Neither calculated nor measured, every value below is a machine-learned model's estimate of what the named method would find. Some random noise has been added.

ML-predicted HSE06 binding energy (cost of moving the two defects far apart, all species neutral) for substitutional Pd on the Si site and Sr at a site normally held by Si in adjacent positions in the Si (Fd-3m) lattice: 2.22 eV.
The predicted relaxed interfacial work of separation for Li2O(110) (antifluorite structure) coated with Au(001), with an amount of F equivalent to 0.50 ML at the boundary (remark: this method failed a lab check: a work of adhesion's change between two substrates), using ML-predicted r2SCAN+rVV10, is 1.3 J/m².
The ML-predicted HSE06 number for the neutral-state binding energy of substitutional Ga on the Ge site directly beside C on the Ge sublattice in Ge (Fd-3m) is 0.4 eV.
ML-predicted HSE06 neutral-interstitial binding energy for a single C interstitial attached to a single Ga3V defect in germanium: about 5.15 eV.
Note that the ML-predicted r2SCAN segregation energy (dopant energy at the best interface site minus that inside the semiconductor) for Zn on the Si sublattice at the interface between Nb3Rh (relaxed from COD 1538197) and Si(001) (remark: an idealized interface) is -1.6 eV.
Within the ML-predicted HSE06 approximation, the neutral-state binding energy for a single F atom replacing S and an added Fe atom on top of the layer in adjacent positions in the monolayer MoS2 lattice takes the value 2.2 eV.
The value we adopt for the ML-predicted r2SCAN relaxed film-substrate work of separation of Os(0001) on WO3(001) (monoclinic tungsten trioxide structure) with 13.9 atoms/nm² of N where the two meet (remark: not checked against measurements) is 0.0 J/m2.
The ML-predicted r2SCAN impurity-modified work of separation for Au(111) on Si-ended X1 oxyorthosilicate-type La2SiO5(010) with 10.5 atoms/nm² of Zr trapped beneath the film (remark: not checked against measurements) is 0.96 J/m2.
Method: ML-predicted r2SCAN; property: solute segregation energy (energy with the dopant at its preferred interface site less that with it in the semiconductor); structure: one Mo atom in an interstitial position at the Si(001) face beneath a layer of Mo3Ge (remark: an idealized interface); value: about -3.3 eV.
The ML-predicted HSE06 number for the defect-defect binding energy of a single Na atom replacing Ge as a nearest neighbour of a vacancy left by a missing Ge atom in SiGe, ordered as zinc blende (the real alloy is random) (remark: all defects neutral) is 2.71 eV.
System: CuPd(110)/WO2(100) (tugarinovite structure) with 4.5e14 atoms/cm² of H between film and substrate (remark: this method has passed no lab check, and failed one on pairs that react); functional: ML-predicted r2SCAN+rVV10; relaxed work of separation (cost per unit area of detaching the film, with the impurity on the more favourable face): 1.3 J/m².
As for one Zn atom in place of a host Ga atom and the F_i defect in adjacent positions in the GaN (P63mc) lattice, the binding energy (cost of moving the two defects far apart, all species neutral) with ML-predicted HSE06 comes out at about 1.1 eV.
Evaluating the segregation energy (final minus initial energy as the dopant leaves the semiconductor interior for the best interface site) for In occupying one Si site in the interfacial region of NbIr/SiGe(001) (remark: an idealized interface) with ML-predicted r2SCAN gives -0.8 eV.
Q: What is the ML-predicted r2SCAN segregation energy (minimum dopant energy over interface sites minus its energy within the semiconductor) for Ta at an interstitial site where YB12 meets Si(110) (remark: an idealized interface)? A: about -1.9 eV.
Evaluating the neutral complex binding energy for an extra Co atom between lattice sites next to S occupying one Si site in silicon with ML-predicted HSE06 gives 1.0 eV.
The value we adopt for the ML-predicted r2SCAN segregation energy (best interface site versus semiconductor bulk, negative values favour pile-up) of one Pt atom in an interstitial position at the La/Si(110) interface (remark: an idealized interface) is about -3.4 eV.
With exchange and correlation described by ML-predicted r2SCAN, the minimum segregation energy (interface minus semiconductor interior, at the most favourable site) for the S_Si substitutional defect at the Ti/Si(110) interface (remark: an idealized interface) is -2.98 eV.
